# Machine-learning estimates for real and hypothetical materials (not first-principles results)

Calculations on Cu2Hf5YBa25O39 (space group No. 11) with ML-r2SCAN yield an optical dielectric constant of 4.21.

Calculations on Lu2CaSi2O8 (space group No. 4) with ML-HSE06 yield an optical dielectric constant of 3.04.

Calculations on HgBiO2Cl (space group No. 15) with ML-HSE06 yield an optical dielectric constant of 4.79.

With ML-r2SCAN, we obtain for ReBaN3 (space group No. 15) an ε∞ (r2SCAN) of 5.28.

Calculations on ScCu3O6 (space group No. 65) with ML-HSE06 yield an optical dielectric constant of 9.6.

With ML-r2SCAN, we obtain for Zn5TePdS6 (space group P4122) an ε∞ (r2SCAN) of 9.3.

Calculations on BaTeCNCl (space group No. 11) with ML-HSE06 yield an optical dielectric constant of 3.70.

Calculations on Cd10Te2Se7O (space group No. 6) with ML-r2SCAN yield an ε∞ (r2SCAN) of 6.93.